Predictions of a model fitted to DFT for known or invented materials (not first-principles results)

ML-r2SCAN gives Ir1 Sc6 Sr5 in Cmmm (remark: probably metallic, and in good metals electrons carry most of the heat) a minimum lattice thermal conductivity of 0.38 W/(m K).